Predictions of a model fitted to DFT:

Calculations on the junction between Si0.1875Ge0.78125Sn0.03125 and Si grown on Si0.09375Ge0.90625(001) with ML-HSE06 with spin–orbit coupling (remark: this method failed a lab check) yield a VBO (first layer relative to the second layer) of 0.44 eV.